- CaNi3 intermetallic (space group R-3m): ML-DFT-r2SCAN F_vib including zero-point energy at 600 K -137 meV per atom
- CrGeRbSe4 (space group Pm): ML-r²SCAN+rVV10 θCW 76 K
- ScPt9Al2 (space group P4/mmm): ML-DFT-r2SCAN S-wave velocity VS 2.36 km/s
- DCPA (space group P1): ML-DFT-r2SCAN highest piezoelectric harvester figure of merit 0.63 GPa